{"compound": "CsInPb2C2O6F2", "space_group": "Cm", "method": "ML-r2SCAN", "remark": "without LO-TO splitting", "highest phonon wavenumber at q = 0 (without LO–TO splitting) [1/cm]": 1507}
{"compound": "ZnAl2Se3S", "space_group": "P1", "method": "ML-r2SCAN", "remark": "without LO-TO splitting", "highest phonon wavenumber at q = 0 (without LO–TO splitting) [1/cm]": 418}
{"compound": "zinc sulfate (ZnSO4)", "space_group": "C2/m", "method": "ML-r2SCAN", "remark": "without LO-TO splitting", "highest phonon wavenumber at q = 0 (without LO–TO splitting) [1/cm]": 1237}
{"compound": "Au2CaSiSe2S2", "space_group": "P-1", "method": "ML-r²SCAN+rVV10", "remark": "without LO-TO splitting", "highest phonon wavenumber at q = 0 (without LO–TO splitting) [1/cm]": 496}